Within ML-PBEsol, KSr3Li2Ta4O16 (space group P2/m) is found to have a bulk modulus B_0 of 102 GPa.
LaCo10Ga3 (space group Fmm2) was studied in ML-r²SCAN, where its bulk modulus B_0 equals 144 GPa.
Na4Li8Sn3Si (space group Pm-3m) was studied in ML-r²SCAN, where its bulk modulus B_0 equals 27.3 GPa.
Au2NiTe2 (space group Ibam) was studied in ML-r²SCAN, where its bulk modulus B_0 equals 72 GPa.
Within ML-r²SCAN, Sn4Cu5Pt2Sb4 (space group Cm) is found to have a bulk modulus B_0 of 95 GPa.
CoLi2H3 (space group Immm) was studied in ML-r²SCAN, where its bulk modulus B_0 equals 63 GPa.
PdHgBaF6 (space group P312) was studied in ML-r2SCAN+U, where its bulk modulus B_0 equals 59 GPa.
Within ML-r²SCAN, Ca2MnIr4Ge3 (space group P-4m2) is found to have a bulk modulus B_0 of 144 GPa.
Within ML-r²SCAN, Pd19Mn (space group P4/mmm) is found to have a bulk modulus B_0 of 178 GPa.
Rh6NbTi5 (space group Immm) was studied in ML-r²SCAN, where its bulk modulus B_0 equals 211 GPa.
SrMgSi2 (space group Imm2) was studied in ML-r²SCAN, where its bulk modulus B_0 equals 56 GPa.
Within ML-r2SCAN+rVV10, Ba2BiO (space group I4/mcm) is found to have a bulk modulus B_0 of 36.8 GPa.
Cu2Ti3O7 (space group P-1) was studied in ML-r2SCAN+U, where its bulk modulus B_0 equals 108 GPa.
PdNi4Au (space group P4/mmm) was studied in ML-r²SCAN, where its bulk modulus B_0 equals 190 GPa.
CrZrSi (space group P4/nmm) was studied in ML-r²SCAN, where its bulk modulus B_0 equals 129 GPa.
GaAlSb2 (space group I-42d) was studied in ML-r²SCAN, where its bulk modulus B_0 equals 55 GPa.
Within ML-r²SCAN, Ge3PbO8 (space group P1) is found to have a bulk modulus B_0 of 36.7 GPa.
Within ML-r²SCAN, Pd4Ni5CrPa (space group Pnma) is found to have a bulk modulus B_0 of 176 GPa.
IrNb4Ti4 (space group I4/mmm) was studied in ML-r²SCAN, where its bulk modulus B_0 equals 158 GPa.
ZrMg5Sc2 (space group Amm2) was studied in ML-r²SCAN, where its bulk modulus B_0 equals 50.6 GPa.
Within ML-r²SCAN, Pd2CuIr (space group Cmme) is found to have a bulk modulus B_0 of 218 GPa.
BiInTi16P9 (space group Pm) was studied in ML-r²SCAN, where its bulk modulus B_0 equals 147 GPa.
Within ML-r2SCAN+rVV10, BiGa3Zr8N4 (space group Pmma) is found to have a bulk modulus B_0 of 145 GPa.
Within ML-r2SCAN+D4, La3N2 (space group P-3m1) is found to have a bulk modulus B_0 of 57 GPa.